Machine-learning estimates, not calculations

Compound; Functional; Remark; Result
PtGe₂(110) covered by Y₂BiO₂(001); ML-predicted r2SCAN+rVV10; -; ideal work of separation (W_sep) 2.32 J m⁻²
TmAu(111) covered by Os(0001); ML-predicted r2SCAN+rVV10; -; ideal work of separation (W_sep) 3.49 J m⁻²
HfRu(110) covered by Nb₃Au(100); ML-predicted r2SCAN+rVV10; -; ideal work of separation (W_sep) 4.15 J m⁻²
ZrB₁₂(111) covered by ScAs(100); ML-predicted r2SCAN+rVV10; -; ideal work of separation (W_sep) 2.18 J m⁻²
Pm-3m Ti3InN(100) on I41/amd Sn(110); ML-predicted r2SCAN+rVV10; -; ideal work of separation (W_sep) 2.4 J m⁻²
LaSb(100) covered by TiSe(101̄0); ML-predicted r2SCAN+rVV10; -; ideal work of separation (W_sep) 0.83 J m⁻²
MgCN₂(112̄0) covered by hexagonal BN(0001); ML-predicted r2SCAN+rVV10; -; ideal work of separation (W_sep) 0.36 J m⁻²
Y-terminated YB₂(112̄1) (aluminium diboride type) covered by Ir(001); ML-predicted r2SCAN+rVV10; this method has passed no lab check, and failed one on pairs that react; separation work 4.04 J m⁻²
Pd₂Si(0001) (Fe2P type) covered by Pb(001); ML-predicted r2SCAN+rVV10; this method has passed no lab check, and failed one on pairs that react; separation work 1.84 J m⁻²
P42/m PdS(001) on P42/mnm FeF2(110); ML-predicted r2SCAN+rVV10; -; ideal work of separation (W_sep) 0.61 J m⁻²
YNi₂(100) covered by MoB(001); ML-predicted r2SCAN+rVV10; -; ideal work of separation (W_sep) 4.06 J m⁻²
Pm-3n Nb3Sn(111) on I4/mcm CoSn2(100); ML-predicted r2SCAN+rVV10; -; ideal work of separation (W_sep) 2.67 J m⁻²
trigonal SiO₂(101̄0) covered by Hf₂Te(100); ML-predicted r2SCAN+rVV10; this method failed a lab check: work of separation; ideal work of separation (W_sep) 2.22 J m⁻²
Ti₃O(101̄0) covered by ScB₁₂(111); ML-predicted r2SCAN+rVV10; -; ideal work of separation (W_sep) 5.42 J m⁻²
Cs₂P₃(111) covered by Fe₃Si(111); ML-predicted r2SCAN+rVV10; this method failed a lab check: work of separation; ideal work of separation (W_sep) 1.08 J m⁻²
SiC(100) [F4̄3m] covered by WSi₂(001); ML-predicted r2SCAN+rVV10; this method failed a lab check: work of separation; ideal work of separation (W_sep) 3.91 J m⁻²